Predictions of a model fitted to DFT for known or invented materials (not calculations)

TiMg3O5 [Pbam]
functional: ML-r2SCAN
static dielectric constant ε_0: 24

KPdPaS3 [Cmcm]
functional: ML-r2SCAN
static dielectric constant ε_0: 18

Sc2Ag2TeS3 [C2]
functional: ML-r2SCAN
static dielectric constant ε_0: 13

HfInCuS3 [Cmcm]
functional: ML-r2SCAN
static dielectric constant ε_0: 64

Ga4Ca3S9 [Cmm2]
functional: ML-r2SCAN
static dielectric constant ε_0: 12

bismuth sulfate [C2/c]
functional: ML-r2SCAN
static dielectric constant ε_0: 19

ScFeO3 [Pna2_1]
functional: ML-r2SCAN+U and HSE06
static dielectric constant ε_0: 20

ScLuGdH3O3 [Imm2]
functional: ML-r2SCAN
static dielectric constant ε_0: 16

Ti9PtO20 [I-4]
functional: ML-r2SCANh
static dielectric constant ε_0: 65

NbTlS5 [P2_1/c]
functional: ML-r2SCANh
static dielectric constant ε_0: 14

Be3CdZn4Si6As12S2 [P1]
functional: ML-r2SCANh
static dielectric constant ε_0: 11

Ru4Sn3Ti3O20 [C2/m]
functional: ML-r2SCAN+U and HSE06
static dielectric constant ε_0: 31

Sr2MnSbO6 [I4/m]
functional: ML-r2SCAN+U and HSE06
static dielectric constant ε_0: 17

ReTiBa2N5 [Aem2]
functional: ML-r2SCAN
static dielectric constant ε_0: 22

Cu9Mn4Li3Te4O22 [P6_3/m]
functional: ML-r2SCAN+U and HSE06
static dielectric constant ε_0: 11

Ga2Bi2CaO7 [C2]
functional: ML-r2SCAN
static dielectric constant ε_0: 13

InNiRbBr6 [P312]
functional: ML-r2SCAN+U+rVV10 and HSE06
static dielectric constant ε_0: 5.7

CsCO2F [P2_1/m]
functional: ML-PBE0
static dielectric constant ε_0: 5.1

SnAu2BaS4 [C222_1]
functional: ML-r2SCAN and r2SCAN+rVV10
static dielectric constant ε_0: 12

MoBaO3F2 [Pm]
functional: ML-r2SCAN
static dielectric constant ε_0: 14

MnGe2O5 [C2/m]
functional: ML-r2SCAN
static dielectric constant ε_0: 11

Cs3Be3Bi2BP6 [P3m1]
functional: ML-r2SCAN and r2SCAN+rVV10
static dielectric constant ε_0: 12

Ca3Sr2B10O20 [Pbcn]
functional: ML-r2SCANh
static dielectric constant ε_0: 7

Bi2BaS4 [C2]
functional: ML-r2SCAN and r2SCAN+rVV10
static dielectric constant ε_0: 33

ThTl2Br6 [P2_1/c]
functional: ML-r2SCAN and r2SCAN+rVV10
static dielectric constant ε_0: 11

Pb2Li3NaO6 [C2/m]
functional: ML-r2SCAN
static dielectric constant ε_0: 22

Pt2SiS2 [Pbcn]
functional: ML-r2SCAN
static dielectric constant ε_0: 17

WCoCa2O6 [P2_1/c]
functional: ML-r2SCAN+U and HSE06
static dielectric constant ε_0: 20

Ba2CaSeO6 [Fm-3m]
functional: ML-r2SCAN
static dielectric constant ε_0: 15

Ce3LaNa4C8O24 [P-3m1]
functional: ML-r2SCAN+U and HSE06
static dielectric constant ε_0: 10

Tl10Te3S2Br20 [P4/mmm]
functional: ML-r2SCAN and r2SCAN+rVV10
static dielectric constant ε_0: 19

CaSON2 [P1]
functional: ML-r2SCAN
static dielectric constant ε_0: 9